Au4Fe3MnPt4Zn4 (Cm) / ML-r²SCAN / ρ_0λ product: 15.8 ×10⁻¹⁶ Ω m²